Calculated results with some random noise added

1. 2H-MoS₂ in P6₃/mmc, (Cl_S–Se_S) defect complex: approximate HSE06 binding energy (positive if they attract) (Fermi level at the valence band's top) -0.14 eV
2. 2H-AlN, (Mg_Al–O_N) defect complex: approximate HSE06 binding energy (positive if they attract) (Mg_Al(-1) + O_N(+1) → Mg_Al–O_N(0)) 0.83 eV
3. 4H-SiC in P6₃mc, pair made of Cl substituting for C and vanadium substituting for Si: approximate HSE06 transition level above valence band (+3/+2) 0.17 eV
4. corundum Al₂O₃ in R-3c, migration of the Cu interstitial, q = +2, unpaired electrons: 1: approximate r2SCAN migration barrier (in all three dimensions) 1.93 eV
5. Si-I, (Ga_Si–Sn_Si) defect complex: approximate HSE06 transition level above valence band (0/-1) 0.58 eV
6. InGaZnO₄ in P2/m, (N_O–V_In) defect complex, ordered alloy phase: approximate HSE06 (remark: the host may rearrange around v_In(0)) binding energy (positive if they attract) (between neutral defects) 3.58 eV
7. zincblende Si₀.₅Ge₀.₅, (C_Si–V_Si) defect complex, ordered alloy phase: approximate HSE06 (remark: C_Si–v_Si(-2) can rearrange into a lower defect; C_Si–v_Si can rearrange into a lower defect; C_Si(0) can rearrange into a lower defect) binding energy (positive if they attract) (Fermi level at the conduction band's bottom) 0.1 eV
8. beta-Ga₂O₃ in C2/m, (Li_Ga–Si_Ga) defect complex: approximate HSE06 binding energy (positive if they attract) (Li_Ga(0) + Si_Ga(+1) → Li_Ga–Si_Ga(+1)) 0.89 eV
9. m-ZrO₂, (F_O–Si_Zr) defect complex: approximate HSE06 binding energy (positive if they attract) (between neutral defects) 0.5 eV
10. ordered Hf₀.₅Zr₀.₅O₂ in Pc, (Ga_Hf–V_O) defect complex, ordered alloy phase: approximate HSE06 transition level above valence band (+2/+1) 0.1 eV
11. o-HfO₂ in Pca2₁, (Sc_Hf–Sc_Hf) defect complex: approximate HSE06 (remark: the host may rearrange around Sc_Hf–Sc_Hf(+1); the host may rearrange around Sc_Hf(+1)) binding energy (positive if they attract) (Fermi level at the host's own trapped hole's level) 1.06 eV
12. wurtzite GaN in P6₃mc, (Be_Ga–Ca_Ga) defect complex: approximate HSE06 (remark: the host may rearrange around Be_Ga–Ca_Ga(+1)) binding energy (positive if they attract) (Be_Ga(0) + Ca_Ga(+1) → Be_Ga–Ca_Ga(+1)) 1.34 eV
13. h-BN, (Mg_B–N_B) defect complex: approximate HSE06 binding energy (positive if they attract) (Mg_B(-1) + N_B(0) → Mg_B–N_B(-1)) 0.73 eV
14. wurtzite BeO in P6₃mc, migration of the Ga interstitial, q = +3: approximate HSE06 migration barrier (within the (0 0 1) plane) 2.54 eV
15. α-Ge, (Ga_Ge–Hᵢ) defect complex: approximate HSE06 binding energy (positive if they attract) (Ga_Ge(-1) + H_i(+1) → Ga_Ge–H_i(0)) 0 eV
16. CaF₂ in Fm-3m, (La_Ca–Hᵢ) defect complex: approximate HSE06 (remark: the host may rearrange around La_Ca–H_i(-2); the host may rearrange around La_Ca(-2); some electrons of La_Ca(-2) may be the host's own; a lower state of La_Ca(-2) may be missing) binding energy (positive if they attract) (Fermi level at the conduction band's bottom) -0.13 eV
17. bixbyite In2O3 in Ia-3, N on O's site next to Sn on In's site: approximate HSE06 (remark: the host may rearrange around N_O–Sn_In(+3)) binding energy (positive if they attract) (N_O(+2) + Sn_In(+1) → N_O–Sn_In(+3)) -0.56 eV
18. wurtzite ZnO, (Sn_Zn–Hᵢ) defect complex: approximate HSE06 (remark: Sn_Zn–H_i(+3) is lower with its parts further apart) binding energy (positive if they attract) (Sn_Zn(+2) + H_i(+1) → Sn_Zn–H_i(+3)) -0.74 eV
19. cuprite Cu₂O in Pn-3m, migration of the S interstitial, q = 0, unpaired electrons: 2: approximate r2SCAN migration barrier (in all three dimensions) 1.04 eV
20. ZnS in F-43m, Cu migration by the interstitial mechanism, zinc-blende, charge +1: approximate r2SCAN migration barrier (in all three dimensions) 0.66 eV
21. alpha-quartz SiO₂, Cuᵢ: approximate HSE06 (remark: the host may rearrange around Cu_i(-1)) transition level above valence band (+1/-1) 6.04 eV
22. zinc-blende ZnSe in F-43m, Cl on Se's site next to a vacancy of Se: approximate HSE06 (remark: the host may rearrange around Cl_Se–v_Se(+1); the host may rearrange around Cl_Se–v_Se(-1)) transition level above valence band (+1/-1) 1.68 eV
23. fluorite-type NiSi₂ in Fm-3m, V_Ni-mediated Nb_Ni diffusion: approximate r2SCAN (remark: The r2SCAN search in 96 sites also met a path whose top is at only about 2.6 eV) migration barrier (in all three dimensions) 2.91 eV
24. YF3 in Pnma, Sn migration by the interstitial mechanism, orthorhombic, charge 0: approximate HSE06 migration barrier (along [0 1 0]) 0.72 eV